# ML estimates for possibly hypothetical materials (not calculations)

Calculations on Er$_6$SnAs$_2$Se$_3$ in I4/mmm with ML-r2SCAN+rVV10 yield a transverse elastic wave velocity v$_t$ of 2.49 km/s.

With ML-r2SCAN with HSE06 band edges, we obtain for a Si atom occupying an Al lattice site in GaAl$_3$N$_4$ in Pm (remark: further charges may be stable) a donor ionization energy (0/+) of 0.02 eV.

Calculations on YNi$_6$Pd$_6$ in Immm with ML-r2SCAN yield a ħω_p (intraband, unscreened) of 3.94 eV.

With ML-r2SCAN+U shifted to the HSE06 gap, we obtain for Cd2F8U in I-42m a linear absorption coefficient (direct transitions, 589 nm) of 0.0 per μm.

With ML-r2SCAN, we obtain for ScCa2RuO6 in P21/c a magnetization M of 0.000 μB per atom.

Calculations on SrCaAg$_3$ in Cmcm with ML-r2SCAN yield a reflectance trough wavelength of 682 nm.

Calculations on FrMnP in P4/nmm with ML-r2SCAN+rVV10 yield an elastic modulus c$_{12}$ of 11 GPa.

With ML-r2SCAN, we obtain for La$_2$CrO$_2$Se$_2$ in P$\bar{1}$ (at 300 K) a heat-capacity-weighted anharmonic linewidth (% of frequency) of 2.11.

With ML-HSE06 + SOC, we obtain for an InAs$_{0.25}$P$_{0.75}$/Cd$_{0.125}$Mg$_{0.875}$S$_{0.4375}$Se$_{0.5625}$ heterostructure, pseudomorphic on InAs(001) a predicted bandgap of Cd$_{0.125}$Mg$_{0.875}$S$_{0.4375}$Se$_{0.5625}$ of 3.01 eV.

With ML-r2SCAN+rVV10, we obtain for Al3VNi3Ge2Te12 in I-4 a vibrational contribution to the free energy at 50 K of 26.0 meV per atom.

Calculations on BiYO$_3$ in R3c with ML-r2SCAN yield a largest energy harvesting figure of merit e$_{31}$,f²/ε of 40.77 GPa.

With ML-r2SCAN, we obtain for a (10$\bar{1}$1) slab of Sr$_3$Rh$_4$Zn in R$\bar{3}$m a half the trace of the surface stress tensor (tensile positive) of 1.42 N/m.

With ML-r2SCAN+rVV10, we obtain for C2/c ZrMo2O8(001) on Imma MgB7(001) a smallest cross-interface atomic separation of 1.44 Å.

With ML-r2SCAN, we obtain for Ga2Ge in I4/mmm an elastic modulus c$_{44}$ of 6.2 GPa.

Calculations on NaAcOBr$_2$ in P4/nmm with ML-r2SCAN yield a conduction-band effective mass parallel to the ab plane of 0.44 m0.

Calculations on Sn$_4$WSiO$_9$ in I$\bar{4}$ with ML-DD-r2SCANH yield a minimum direct energy gap less the fundamental gap with the dielectric-dependent hybrid DD-r²SCANH of 0.108 eV.

With ML-r2SCAN+rVV10 shifted to the HSE06 gap, we obtain for RaMg$_2$P$_2$ in P$\bar{3}$m1 a predicted absorption onset relative to the band gap of 0.585 eV.

With ML-r2SCAN, we obtain for NaLi$_3$VHO$_5$ in P$\bar{4}$m2 a vibrational contribution to the free energy at 600 K of -5 meV per atom.

With ML-r2SCAN, we obtain for Zr$_5$NiZn$_4$ in P4/mmm an elastic modulus c$_{12}$ of 103 GPa.

With ML-r2SCAN, we obtain for Mg$_2$Au$_2$As$_3$ in Cmcm an interband contribution to ε$_2$ at 1.5 eV of 16.0.

With ML-r2SCAN, we obtain for Mn$_3$FeGeAs$_3$ in P$\bar{3}$ an absolute DOS spin polarization at E$_F$ of 21.6 %.

Calculations on C$_{14}$H$_{32}$Cl$_8$V$_2$S$_4$O$_6$ in P$\bar{1}$ with ML-r2SCAN+rVV10 shifted to the HSE06 gap yield a Δn (long-wavelength limit) of 0.103.

Calculations on Ba$_3$Ag$_2$Zn$_2$W$_4$ in Immm with ML-r2SCAN yield a v$_m$ of 1.79 km/s.

With ML-r2SCAN, we obtain for NaNi4B2W2 in P-62m an atomic volume of 11.9 Å3/atom.

With ML-r2SCAN, we obtain for BaAg$_7$F$_{12}$ in Im$\bar{3}$ a v$_m$ of 1.58 km/s.

Calculations on Zr5Sb3Si in P63/mcm with ML-r2SCAN+rVV10 yield a plasmonic FOM (−Re ε/Im ε) at 633 nm of 0.10.

Calculations on BaMoSbO$_6$ in P312 (at 300 K) with ML-r2SCAN+U yield a κ$_{lat}$ (c axis) of 2.04 W m⁻¹ K⁻¹.

Calculations on Tl2Cu2NpS4 in C2/m with ML-HSE06+D3 yield a predicted smallest direct band-gap energy E$_g$,dir of 1.73 eV.

Calculations on MgCu2Zn2 in Pmmn with ML-r2SCAN yield a real dielectric function ε$_1$(633 nm) of -16.1.

With ML-r2SCAN+rVV10, we obtain for BaCa$_3$LaZn$_2$Ag$_2$ in P2/m a plasmonic FOM (−Re ε/Im ε) at 633 nm of 0.96.

Calculations on YLuTc$_7$Ge$_{12}$Mo$_{14}$ in I4mm with ML-r2SCAN yield a FM stabilisation energy against the most favourable competing order of -1 meV per magnetic atom.

With ML-r2SCAN+rVV10, we obtain for a neutral In vacancy in In2SiTe in I-42d (In-rich) a ΔE$_f$ without atomic relaxation of 3.22 eV.